Approximate values from a learned model (not first-principles results).

According to an ML model of the study of adsorption in HSE06 (starting from r2SCAN's structures), the (0001) facet of Mo₂Al₂C (P6₃/mmc, hexagonal) has a carbon adsorption energy calculated with the HSE06 hybrid functional of 2.14 eV.
According to an ML model of the study of adsorption in HSE06+D4 (starting from r2SCAN's structures), the (110) facet of In₆CoBi₂As (P4̄3m, cubic) has a HSE06-D4 adsorption energy of CO of -1.25 eV.